Estimates, from a fitted model

Columns: ML-estimated bandgap [electron volts]; ML-estimated Debye θ [kelvins]; ML-estimated shear modulus [gigapascals]; ML-estimated heat of formation [eV/at.]; ML-estimated bulk modulus K [gigapascals]
Zn2.42Ni0.58TeO6: 3.29, 460, 64, -1.57, 170
Sb2Te2.76S0.24: 0.37, 170, 18.1, -0.13, 37
yttrium aluminum nitride (Y0.2Al0.8N): 4.48, 700, 88, -1.64, 170
Ba2 O13 P2 Te2 Zn2: 4.34, 320, 29.8, -2.28, 53
Co2 Cs4 Mg1 Se13 Si4: 1.92, 170, 11.3, -0.96, 24
Mg0.27Fe0.73O: 1.90, 540, 66, -1.90, 150
S2 Se2 Sn1 Sr2 [P21/m, #11]: 2.19, 210, 18.6, -1.57, 35
Na0.7K0.3NiI3: 1.59, 130, 7.1, -0.75, 16
CaAg2Ge0.75Sn0.25S4: 1.96, 210, 15.0, -0.82, 47
Eu2O2.96S0.04: 4.24, 350, 56, -3.45, 140
Gd0.98Tb0.02H3O3: 5.68, 390, 32.5, -2.09, 72
copper aluminum oxide (Cu1.98Al0.02O): 2.28, 180, 10.1, -0.62, 110
yttrium aluminum nitride (Y0.3Al0.7N): 4.10, 650, 88, -1.65, 160
GaAs0.9Bi0.1: 0.82, 310, 42.5, -0.36, 73
W0.96Mo0.04SCl4: 2.12, 140, 6.6, -0.84, 12
barium potassium tin sulfide (BaK2SnS4): 3.30, 210, 12.9, -1.45, 24